Machine-learning estimates:

[ML-r²SCAN] B1 Ga1 Ru2 in P63/mmc, No. 194: ε″ (interband, 1.25 eV) = 21.9
[ML-r²SCAN] Ba1 Ni1 Pd1 Si2 in I-4m2, No. 119: ε″ (interband, 1.25 eV) = 13.8